formula, space group, theory, spin polarisation of current [%]
CrY3Co, "Pmn21, No. 31", ML-r2SCAN meta-GGA, 7
Sc2Re3Si4, "P41212, No. 92", ML-r2SCAN meta-GGA, -3
CuMg3Sn2Te8, Cmmm, ML-r2SCAN meta-GGA, -6
PdNi2, "C2/m, No. 12", ML-r2SCAN meta-GGA, 45